I41/amd TiO2(112) on Fm-3m MgS(100) by ML-r2SCAN+rVV10 with HSE06 band edges → valence offset (film less substrate) -2.20 eV
orthorhombic GeS(100)/hexagonal MoTe2(0001) heterointerface, lattice match 2 by ML-r2SCAN+rVV10 with HSE06 band edges → valence offset (film less substrate) 0.04 eV
P63/mmc BaNiO3(10-10) on I-42d CuInSe2(110) by ML-r2SCAN+rVV10 with HSE06 band edges → valence offset (film less substrate) -1.79 eV
rocksaline MgMoN2(10-12)/hexagonal InN(10-10) heterointerface by ML-r2SCAN+rVV10 with HSE06 band edges → valence offset (film less substrate) 1.31 eV
trigonal SiO2(01-11)/rhombohedral SbI3(10-11) heterointerface by ML-r2SCAN+rVV10 with HSE06 band edges → valence offset (film less substrate) -2.90 eV
monoclinic ZnV2O6(10-1)/monoclinic V2O5(001) heterointerface by ML-r2SCAN+rVV10 with HSE06 band edges → valence offset (film less substrate) 1.13 eV
orthorhombic AlInN2(100) [wurtzite (11-20)]/cubic Cu3NbS4(110) heterointerface by ML-r2SCAN+rVV10 with HSE06 band edges → valence offset (film less substrate) -0.16 eV
wurtz-stannite Cu2MgSiS4(010)/palmierite-type Ba3P2O8(01-15) heterointerface by ML-r2SCAN+rVV10 with HSE06 band edges → valence offset (film less substrate) 2.53 eV